Estimated by a model fitted to DFT

| formula | method | remark | work of separation [J/m²] |
|---|---|---|---|
| orthorhombic LiC(101) with an orthorhombic CoB(001) overlayer | ML-predicted r²SCAN+rVV10 | this method failed a lab check: work of separation | 1.28 |
| cubic Li3Sb(110) with a fluorite-type NiSi2(110) overlayer | ML-predicted r²SCAN+rVV10 | this method failed a lab check: work of separation | 1.06 |
| cubic ScPt3(100) with a cubic LaRu2(111) overlayer | ML-predicted r²SCAN+rVV10 | - | 3.43 |
| tetragonal V3B2(100) with an orthorhombic V3B4(001) overlayer | ML-predicted r²SCAN+rVV10 | - | 6.25 |
| fcc Al(111) with a hexagonal CuS(0001) overlayer | ML-predicted r²SCAN+rVV10 | - | 1.62 |
| hexagonal AlN(0001)A with a rhombohedral Y2C(0001) overlayer | ML-predicted r²SCAN+rVV10 | this method failed a lab check: work of separation | 3.41 |
| cubic Fe4N(100) with a fcc Au(100) overlayer | ML-predicted r²SCAN+rVV10 | - | 3.9 |
| fcc Rh(100) with a tetragonal FePt(101) overlayer | ML-predicted r²SCAN+rVV10 | - | 4.32 |
| tetragonal Pd4S(001) with an orthorhombic SrNbO3(010) overlayer | ML-predicted r²SCAN+rVV10 | - | 2.43 |
| tetragonal Ba2HfS4(001) with a cubic MgAg(100) overlayer | ML-predicted r²SCAN+rVV10 | this method failed a lab check: work of separation | 0.8 |
| TiSi2(010) [Cmcm] with a cubic YPd3(100) overlayer | ML-predicted r²SCAN+rVV10 | - | 3.96 |
| P63/mmc TlInS2(0001) on P63/mmc InSe(0001) | ML-predicted r²SCAN+rVV10 | - | 0.22 |
| Pnma Cr3C(011) on P63/mmc V2GaC(0001) | ML-predicted r²SCAN+rVV10 | - | 5.58 |
| R-3m Bi3Se4(0001) on Im-3m Fe(110) | ML-predicted r²SCAN+rVV10 | - | 2.38 |
| cubic Cu3Au(110) with a cubic ZrB12(100) overlayer | ML-predicted r²SCAN+rVV10 | - | 3.65 |
| Rh(001) on Ni2B(112) (CuAl2 structure) | ML-predicted r²SCAN+rVV10 | this method has passed no lab check, and failed one on pairs that react | 4.62 |
| Be(0001) on Li-ended LiAlO2(101) (γ-LiAlO2 structure) | ML-predicted r²SCAN+rVV10 | this method failed a lab check: a work of adhesion's change between two substrates | 0.72 |
| InSe(0001) [P-6m2] with a hexagonal YGa2(10-11) overlayer | ML-predicted r²SCAN+rVV10 | this method failed a lab check: work of separation | 0.51 |
| orthorhombic Ru2Si(010) with a hexagonal Hf(0001) overlayer | ML-predicted r²SCAN+rVV10 | - | 5.15 |
| cubic TiPtSn(100) with a B2 VTc(100) overlayer | ML-predicted r²SCAN+rVV10 | this method failed a lab check: work of separation | 3.36 |
| fluorite CaF2(111) with a tetragonal FePt(001) overlayer | ML-predicted r²SCAN+rVV10 | this method failed a lab check: work of separation | 0.69 |
| orthorhombic Al2TiO5(011) with a trigonal Sb2Te(0001) overlayer | ML-predicted r²SCAN+rVV10 | this method failed a lab check: work of separation | 0.2 |
| C15 ScNi2(100) with a hexagonal Ti(0001) overlayer | ML-predicted r²SCAN+rVV10 | - | 4.23 |
| Ama2 Sr2GeSe4(010) on I-42d CuGaS2(110) | ML-predicted r²SCAN+rVV10 | - | 0.7 |
| orthorhombic Na3AgO2(001) with a η′-Cu6Sn5(001) overlayer | ML-predicted r²SCAN+rVV10 | this method failed a lab check: work of separation | 1.12 |
| orthorhombic Al4CO4(110) with a trigonal Pr2O3(0001) overlayer | ML-predicted r²SCAN+rVV10 | - | 1.46 |
| 4H SiC(0001)B with an orthorhombic RuAs2(001) overlayer | ML-predicted r²SCAN+rVV10 | - | 3.36 |
| F-43m InAs(111)A on Pnma SrCaSn(001) | ML-predicted r²SCAN+rVV10 | - | 1.03 |
| cubic GaP(100) with a rock-salt TbN(100) overlayer | ML-predicted r²SCAN+rVV10 | - | 1.35 |
| trigonal GeO2(10-11) with a rock-salt KI(110) overlayer | ML-predicted r²SCAN+rVV10 | - | 0.55 |
| Ni(001)/SrMoO3(110) stack | ML-predicted r²SCAN+rVV10 | this method has passed no lab check, and failed one on pairs that react | 2.27 |
| cubic C(111) with a rhombohedral Bi4Te3(10-14) overlayer | ML-predicted r²SCAN+rVV10 | - | 2.22 |